Calculated results with some random noise added

The +5 state of interstitial Ta atoms in GeO2 (space group P3121) (α-quartz) was studied in approximate r2SCAN (remark: r2SCAN's barrier changed by +0.38 eV from the smaller supercell to the larger, so it may not be converged in the cell's size), where its energy barrier for diffusion (excluding formation) (in all three dimensions) equals 1.92 eV.